{"formula": "AlPt electrode on a-HfSiO4", "xc": "ML-DFT (r2SCAN)", "remark": "a learned potential made the glass; this method failed a lab check", "effective work function [eV]": 4.4}